Rough figures, taken from calculations and perturbed at random

Crystal  Space group  Case  Theory  Remark  Result
4H-SiC  -  H_i defect as a nearest neighbour of substitutional S on the C site  approximate HSE06  S_C–H_i(+3) is lower with its parts further apart  binding energy (positive if they attract) (S_C(+2) + H_i(+1) → S_C–H_i(+3)) -0.69 eV
rhombohedral LaAlO3  R-3c  F_O-F_O pair  approximate HSE06  -  charge-neutral pair binding energy -0.09 eV
2H-MoS2  -  Cl atom occupying a S site paired with substitutional Re on the Mo sublattice  approximate HSE06  the donor level of Re_Mo is probably too deep  binding energy for all-neutral constituents 0.43 eV
wurtzite ZnO  -  nitrogen substituting for oxygen next to nitrogen in place of one oxygen atom  approximate HSE06  -  charge-conserving binding energy for N_O(-1) + N_O(-1) → N_O–N_O(-2) -0.86 eV
α-quartz SiO2  -  nearest-neighbor pair of a H_i interstitial and substitutional C on the Si sublattice  approximate HSE06  -  binding energy (positive if they attract) (Fermi level at mid-gap) 1.34 eV
rutile SnO2  -  Al_Sn-F_O pair  approximate HSE06  -  binding energy of the 0 complex 0.45 eV
C  Fd-3m  Si_C substitution beside substitutional magnesium on the carbon sublattice  approximate HSE06  -  complex binding energy, Mg_C(+1) + Si_C(0) → Mg_C–Si_C(+1) 1.29 eV
wurtzite GaN  -  Mn_Ga substitutional defect immediately neighbouring the H_i defect  approximate HSE06  -  energy released by the reaction Mn_Ga(+1) + H_i(+1) → Mn_Ga–H_i(+2) 0.08 eV
h-BN  -  Si substituting for B next to substitutional B on the N site  approximate HSE06  -  pair binding energy at total charge +1 1.19 eV
monoclinic ZrO2  -  single Ti atom replacing Zr next to a single Ca atom replacing Zr  approximate HSE06  the host may rearrange around Ca_Zr–Ti_Zr(0); the host may rearrange around Ca_Zr(0)  fixed-charge binding energy for Ca_Zr(0) + Ti_Zr(0) → Ca_Zr–Ti_Zr(0) 0.29 eV
Hf0.5Zr0.5O2 in hafnia's polar orthorhombic form, with Hf and Zr in alternate (001) planes  -  N substituting for O next to a W_Hf substitution  approximate HSE06  a level of N_O–W_Hf may be missing  binding energy with pair and constituents neutral 2.89 eV
monoclinic HfO2  -  Ta on the Hf sublattice in the first coordination shell of Si on the Hf sublattice  approximate HSE06  -  binding energy (positive if they attract) (Fermi level at mid-gap) 0.42 eV
w-AlN  -  Hf substituting for Al beside substitutional Ge on the Al sublattice  approximate HSE06  -  reaction energy gain for Ge_Al(-1) + Hf_Al(0) → Ge_Al–Hf_Al(-1) 1.62 eV
2H-WSe2  -  W vacancy beside a Re atom occupying a W site  approximate HSE06  the donor level of Re_W is probably too deep  pair binding energy (Re_W(+1) + v_W(-2) → Re_W–v_W(-1)) 1.26 eV
zinc-blende GaAs  F-43m  Ga atom occupying an As site next to Zn replacing a Ga atom  approximate HSE06  -  binding energy (positive if they attract) (Ga_As(-1) + Zn_Ga(-1) → Ga_As–Zn_Ga(-2)) -0.57 eV
zinc-blende SiGe  F-43m  P substituting for Si paired with the Si vacancy, an ordered alloy  approximate HSE06  P_Si–v_Si(-1) can rearrange into a lower defect; P_Si–v_Si can rearrange into a lower defect; P_Si(+1) can rearrange into a lower defect  binding energy (positive if they attract) (Fermi level at mid-gap) 0.52 eV
beta-Si3N4  -  C_N-H_i complex  approximate HSE06  -  pair binding energy for a Fermi level at the valence band's top -0.71 eV
silicon  -  Ge substituting for Si paired with S in place of one Si atom  approximate HSE06  -  energy released by the reaction Ge_Si(0) + S_Si(+2) → Ge_Si–S_Si(+2) 0.46 eV
zinc-blende GaSb  F-43m  nearest-neighbour configuration of the V_Sb defect and substitutional Te on the Sb site  approximate HSE06  the host may rearrange around Te_Sb–v_Sb(+2); Te_Sb–v_Sb can rearrange into a lower defect; v_Sb can rearrange into a lower defect  binding energy at E_F = the valence band's top 0.38 eV
rock-salt MgO  -  complex of Al on the Mg site and Al at a Mg site  approximate HSE06  -  binding energy evaluated at the conduction band's bottom -0.73 eV
anatase TiO2  I41/amd  Mg on Ti's site next to a vacancy of O  approximate HSE06  -  binding energy (Fermi level at the conduction band's bottom) 0.21 eV
zinc-blende InP  F-43m  Se_P-Si_In pair  approximate HSE06  -  binding energy in the neutral charge state -0.84 eV
monoclinic Ga2O3  -  complex of substitutional N on the O site and the F_O substitutional defect at nearest-neighbour separation  approximate HSE06  -  binding energy with pair and constituents neutral 2.34 eV
CuAu-I ordered InGaAs2  P-4m2  one Sn atom in place of a host In atom in the first coordination shell of the Ga vacancy, an ordered alloy  approximate HSE06  Sn_In–v_Ga can rearrange into a lower defect; v_Ga can rearrange into a lower defect  neutral complex dissociation energy 0.37 eV
alpha-Al2O3  R-3c  nearest-neighbor pair of N on the O site and Hf replacing an Al atom  approximate HSE06  -  complex binding energy, Hf_Al(0) + N_O(-1) → Hf_Al–N_O(-1) -0.05 eV
zircon-type ZrSiO4  -  vacant Si site next to F substituting for O  approximate HSE06  F_O–v_Si(+1) can rearrange into a lower defect; the host may rearrange around F_O–v_Si(+1); F_O–v_Si can rearrange into a lower defect; v_Si(0) can rearrange into a lower defect; the host may rearrange around v_Si(0); v_Si can rearrange into a lower defect  binding energy evaluated at the valence band's top 2.34 eV
α-Ge  -  N on Ge's site next to Sn on Ge's site  approximate HSE06  -  binding energy of the complex formed via N_Ge(-1) + Sn_Ge(0) → N_Ge–Sn_Ge(-1) 0.61 eV
cubic Y2O3  Ia-3  complex of a N_O substitution and substitutional N on the O sublattice  approximate HSE06  -  binding energy of the neutral pair 0.6 eV
rutile GeO2  -  complex of fluorine at an oxygen site and a germanium vacancy  approximate HSE06  F_O–v_Ge(+1) can rearrange into a lower defect; the host may rearrange around F_O–v_Ge(+1); F_O–v_Ge can rearrange into a lower defect; v_Ge(0) can rearrange into a lower defect; the host may rearrange around v_Ge(0); v_Ge can rearrange into a lower defect  binding energy for F_O(+1) + v_Ge(0) → F_O–v_Ge(+1) 0.99 eV